# Machine-learning estimates for possibly hypothetical materials (not simulated directly)

ML-r²SCAN predicts that the (0001) surface of rhombohedral In<sub>9</sub>Co<sub>12</sub>Hg<sub>3</sub>Sb<sub>4</sub> [#166] has an electron work function of 4.45 eV.
ML-r²SCAN gives the (01-18) surface of rhombohedral V<sub>4</sub>C<sub>3</sub>Si [#166] an electron work function of 4.21 eV.
ML-r2SCAN+rVV10 gives the (0 0 1) surface of tetragonal ThCe<sub>2</sub>Sn<sub>2</sub>C [#127] an electron work function of 2.87 eV.
ML-RPBE gives the (1 1 0) surface of cubic TiVMoGa [#216] an electron work function of 4.34 eV.